Estimated by a model fitted to DFT

[estimated r²SCAN+rVV10] tetragonal Sr4P2O(101)/orthorhombic GeSe(100) stack: work of separation = 0.96 J m⁻²
[estimated r²SCAN+rVV10] tetragonal W2B(211)/cubic Na(110) stack: work of separation = 1.55 J m⁻²
[estimated r²SCAN+rVV10] Sr(001)/rock salt-type KBr(001) stack (remark: this method failed a lab check: a work of adhesion's change between two substrates): work of separation = 0.29 J m⁻²
[estimated r²SCAN+rVV10] La(111) on NbC(001) (rock salt structure) (remark: this method has passed no lab check, and failed one on pairs that react): work of separation = 2.46 J m⁻²
[estimated r²SCAN+rVV10] orthorhombic CdP2(100)/rhombohedral BiFeO3(11-20) stack: work of separation = 1 J m⁻²
[estimated r²SCAN+rVV10] orthorhombic NdRhO3(011)/orthorhombic Mg2SiO4(100) stack: work of separation = 2.06 J m⁻²
[estimated r²SCAN+rVV10] tetragonal SrHCl(001)/triclinic Nb2Se9(001) stack: work of separation = 0.27 J m⁻²
[estimated r²SCAN+rVV10] cubic LaRu2(111)/tetragonal ZnSb2O6(101) stack (remark: this method failed a lab check: work of separation): work of separation = 3.02 J m⁻²
[estimated r²SCAN+rVV10] Pm-3m RuAl(110) on P4/mcc NbTe4(111): work of separation = 2.03 J m⁻²
[estimated r²SCAN+rVV10] tetragonal Pt3Ge(112)/hexagonal Nb4AlC3(0001) stack: work of separation = 4.77 J m⁻²
[estimated r²SCAN+rVV10] I4/mmm Ba3In2O6(001) on R-3m SrNiF6(11-20): work of separation = 0.95 J m⁻²
[estimated r²SCAN+rVV10] orthorhombic Nb5B6(010)/tetragonal TaAs(101) stack: work of separation = 3.93 J m⁻²
[estimated r²SCAN+rVV10] hexagonal YCu5(10-10)/cubic MgPd(100) stack: work of separation = 3.5 J m⁻²
[estimated r²SCAN+rVV10] cubic HfRu(110)/cubic Mg2Si(111) stack (remark: this method failed a lab check: work of separation): work of separation = 1.85 J m⁻²
[estimated r²SCAN+rVV10] Pb(001)/rock salt-type HfN(110) stack (remark: this method has passed no lab check, and failed one on pairs that react): work of separation = 1.92 J m⁻²
[estimated r²SCAN+rVV10] Pm-3m Cu3Au(110) on P63/mmc Cr2AlC(0001): work of separation = 3.7 J m⁻²
[estimated r²SCAN+rVV10] Fm-3m InTe(111) on I41/a CaWO4(112) (remark: this method failed a lab check: work of separation): work of separation = 0.45 J m⁻²
[estimated r²SCAN+rVV10] P42/mnm IrO2(110) on I-42d CuInTe2(001) (remark: this method failed a lab check: work of separation): work of separation = 1.72 J m⁻²
[estimated r²SCAN+rVV10] orthorhombic Ni2Si(100)/orthorhombic Ag2BaSnS4(001) stack (remark: this method failed a lab check: work of separation): work of separation = 1.78 J m⁻²
[estimated r²SCAN+rVV10] tetragonal Ta2Ni(110)/rhombohedral NiTiO3(0001) stack (remark: this method failed a lab check: work of separation): work of separation = 3.58 J m⁻²
[estimated r²SCAN+rVV10] tetragonal In(110)/hexagonal CdS(10-10) stack (remark: this method failed a lab check: work of separation): work of separation = 0.6 J m⁻²
[estimated r²SCAN+rVV10] hexagonal Mg(10-10)/hexagonal Zn(0001) stack: work of separation = 1.32 J m⁻²
[estimated r²SCAN+rVV10] tetragonal AlInP2(100) [zincblende (110)]/orthorhombic Sr3SiO(100) stack: work of separation = 1.03 J m⁻²
[estimated r²SCAN+rVV10] hexagonal BeO(11-20)/cubic GeTe(110) stack: work of separation = 0.28 J m⁻²
[estimated r²SCAN+rVV10] F-43m VFeSb(100) on I-42m Cu2HgGeS4(001): work of separation = 2.31 J m⁻²
[estimated r²SCAN+rVV10] tetragonal MgGeAs2(110)/tetragonal ThCl4(101) stack: work of separation = 0.41 J m⁻²
[estimated r²SCAN+rVV10] rhombohedral KDyS2(10-14)/tetragonal Ba3TiS5(001) stack: work of separation = 0.66 J m⁻²
[estimated r²SCAN+rVV10] orthorhombic Sr3As4(110)/cubic LaP(100) stack: work of separation = 0.9 J m⁻²
[estimated r²SCAN+rVV10] AgMg(110) on Ti2N(101) (anti-rutile structure) (remark: this method has passed no lab check, and failed one on pairs that react): work of separation = 2.21 J m⁻²
[estimated r²SCAN+rVV10] hexagonal AlTi4N3(0001)/orthorhombic NiSb2(110) stack: work of separation = 3.95 J m⁻²
[estimated r²SCAN+rVV10] Y(0001)/Al-terminated 211 MAX-type V2AlC(0001) stack (remark: this method has passed no lab check, and failed one on pairs that react): work of separation = 2.75 J m⁻²
[estimated r²SCAN+rVV10] monoclinic BaBiO3(111)/tetragonal InGaSb2(112) [zincblende (110)] stack: work of separation = 1.45 J m⁻²